Estimated by a model fitted to DFT

{"compound": "hexagonal GeO₂", "system": "complex formed by a Ti substitutional on Ge and a Si substitutional on O", "method": "ML-estimated HSE06", "complex binding energy (positive means attraction) for neutral defects [eV]": 0.1}
{"compound": "monoclinic HfO2", "space_group": "P21/c", "system": "Fe on Hf's site next to La on Hf's site", "method": "ML-estimated HSE06", "remark": "shallow levels aren't counted", "charge-state transition level (2−/3−) referenced to the VBM [eV]": 3.68}